Surrogate-model predictions

film of LaSe(100) on Nb₂AlC(0001)
functional: ML-estimated r2SCAN+rVV10
work of separation (WoS): 2.1 J/m2

film of ZnAs(100) on B₆O(011̄2)
functional: ML-estimated r2SCAN+rVV10
work of separation (WoS): 2.2 J/m2

film of TiSi₂(111) [Fddd] on Cu(110)
functional: ML-estimated r2SCAN+rVV10
work of separation (WoS): 2.9 J/m2

film of AlN(112̄0) on TlCl(110)
functional: ML-estimated r2SCAN+rVV10
work of separation (WoS): 0.6 J/m2

film of Ti₂GaN(0001) on Zr₃AlN(001)
functional: ML-estimated r2SCAN+rVV10
work of separation (WoS): 3.7 J/m2

film of SrRuO₃(010) on Ba₃SnO(100)
functional: ML-estimated r2SCAN+rVV10
work of separation (WoS): 3.4 J/m2

interface between Tl(0001) and TaN-terminated ε-TaN-structured TaN(0001)
functional: ML-estimated r2SCAN+rVV10
remark: this method has passed no lab check, and failed one on pairs that react
interfacial cleavage energy: 1.2 J/m2

R3m GeTe(11-20) on I4/mmm Bi2O2Te(112)
functional: ML-estimated r2SCAN+rVV10
work of separation (WoS): 0.5 J/m2

interface between La(111) and ZrSi(210)
functional: ML-estimated r2SCAN+rVV10
remark: this method has passed no lab check, and failed one on pairs that react
interfacial cleavage energy: 2.3 J/m2

film of Bi(0001) on TbMg(110)
functional: ML-estimated r2SCAN+rVV10
work of separation (WoS): 1.4 J/m2

Pm-3m ScAl3(110) on P63/mmc Re(10-10)
functional: ML-estimated r2SCAN+rVV10
work of separation (WoS): 3.5 J/m2

interface between Mg(0001) and TiN(110)
functional: ML-estimated r2SCAN+rVV10
remark: this method has passed no lab check, and failed one on pairs that react
interfacial cleavage energy: 2.1 J/m2

R-3m MoB2(01-12) on Pnma YF3(010)
functional: ML-estimated r2SCAN+rVV10
remark: this method failed a lab check: work of separation
work of separation (WoS): 0.7 J/m2

film of Ti₃AlC(100) on InGaP₂(001) [zincblende (100)]
functional: ML-estimated r2SCAN+rVV10
remark: this method failed a lab check: work of separation
work of separation (WoS): 2.8 J/m2

film of Na₂Te(110) on rhombohedral Ga₂O₃(011̄2)
functional: ML-estimated r2SCAN+rVV10
work of separation (WoS): 0.7 J/m2

film of NbGa₃(001) on Al(100)
functional: ML-estimated r2SCAN+rVV10
work of separation (WoS): 2.8 J/m2

Im-3m Na(100) on C2/m CuNbO3(110)
functional: ML-estimated r2SCAN+rVV10
remark: this method failed a lab check: work of separation
work of separation (WoS): 1.2 J/m2

film of hexagonal Co(101̄1) on YGe₃(010)
functional: ML-estimated r2SCAN+rVV10
work of separation (WoS): 3.7 J/m2

film of monoclinic MoO₂(010) on WS₂(0001)
functional: ML-estimated r2SCAN+rVV10
remark: this method failed a lab check: work of separation
work of separation (WoS): 0.3 J/m2

film of PtSb(101̄0) on CdTe(110)
functional: ML-estimated r2SCAN+rVV10
remark: this method failed a lab check: work of separation
work of separation (WoS): 0.4 J/m2

film of Ba₂MgWO₆(110) on BP(110)
functional: ML-estimated r2SCAN+rVV10
work of separation (WoS): 1.3 J/m2

film of Nb(110) on AgAlSe₂(110)
functional: ML-estimated r2SCAN+rVV10
remark: this method failed a lab check: work of separation
work of separation (WoS): 2.4 J/m2

film of hexagonal YSi₂(101̄1) on Nb₅N₆(101̄2)
functional: ML-estimated r2SCAN+rVV10
work of separation (WoS): 1.8 J/m2

C2/m NbTe2(20-1) on P4/mbm Hf3Si2(110)
functional: ML-estimated r2SCAN+rVV10
work of separation (WoS): 2.6 J/m2

film of KLaO₂(0001) on WS₂(0001)
functional: ML-estimated r2SCAN+rVV10
work of separation (WoS): 0.3 J/m2

film of MgF₂(110) on AlN(112̄0)
functional: ML-estimated r2SCAN+rVV10
work of separation (WoS): 1.1 J/m2

film of TaSi₂(0001) on Ti₃Al(0001)
functional: ML-estimated r2SCAN+rVV10
work of separation (WoS): 5 J/m2

film of IrSi(011) on AgInSe₂(101)
functional: ML-estimated r2SCAN+rVV10
remark: this method failed a lab check: work of separation
work of separation (WoS): 1.4 J/m2

film of Pd(100) on ErMg(100)
functional: ML-estimated r2SCAN+rVV10
work of separation (WoS): 4.6 J/m2

film of SrNb₄O₆(001) on Y₂C₃(100)
functional: ML-estimated r2SCAN+rVV10
work of separation (WoS): 1.8 J/m2

Fd-3m Ti2C(111) on F-43m GaN(111)A
functional: ML-estimated r2SCAN+rVV10
remark: this method failed a lab check: work of separation
work of separation (WoS): 5.6 J/m2

film of PdAs₂(111) on ZrB₂(0001)
functional: ML-estimated r2SCAN+rVV10
work of separation (WoS): 3.9 J/m2